Values estimated by a neural network for materials that may not exist:

At the ML-r2SCAN level, a Mn3Sr/a-HfO2 gate stack, interfacial oxygen 7 nm⁻² (remark: a learned potential made the glass; this method failed a lab check) shows an effective work function of the metal on the dielectric of 3.48 eV. At the ML model of the study of adsorption in HSE06 (starting from r2SCAN's structures) level, the (0001) surface plane of Fe2IrSi3 [R-3m] shows a H adsorption energy (HSE06) of -0.39 eV. According to ML-HSE06, Ta3AgBi6Au3 [P4/mbm] has an estimated band-gap energy of 0.00 eV. At the ML-r2SCAN level, V5Se6 [P-4m2] shows an estimated band-gap energy of 0.00 eV. According to ML-r2SCAN+rVV10 with HSE06 band edges, Sb(0001) deposited on BaO-ended BaSnO3(001) has an electron Schottky barrier of 0.62 eV. At the ML-r2SCAN level, a V_{Ga}^{0} center in BaAuGa3 [P-1] (Ga-rich growth conditions) shows a defect formation energy of 0.88 eV. According to ML-r2SCAN, NiAl3Bi3 [P63/mmc] has a shear modulus of elasticity of 18.3 GPa. According to ML-r2SCAN, the (010) surface plane of HgZnSi2As4 [Pc] has an E_surf of 0.56 J/m².